{"compound": "interface of SrTi0.75Sn0.25O3 with LaLu0.75Sc0.25O3, (001) orientation, at the in-plane lattice constant of CaHfO3", "method": "an ML model of a dielectric-dependent hybrid+SOC", "remark": "this method failed a lab check", "E_c(LaSc0.25Lu0.75O3) - E_c(SrSn0.25Ti0.75O3) [eV]": 3.17}